Machine-learning estimates, not calculations

When the Nb-I pair (Nb_Hf–I_O) in m-hafnium oxide is calculated with ML-estimated HSE06 (remark: shallow levels aren't counted), the (+8/+6) defect level above the top of the valence band is 0.13 eV. When the F-Li pair (F_i–Li_Si) in alpha-quartz silica is calculated with ML-HSE06 (remark: shallow levels aren't counted), the (+1/0) defect level above the top of the valence band is 1.1 eV. When the vacancy-Li pair (V_O–Li_Hf) in HZO (Pc) (long-range-ordered alloy) is calculated with ML-HSE06 (remark: shallow levels aren't counted), the (-3/-5) defect level above the top of the valence band is 5.55 eV.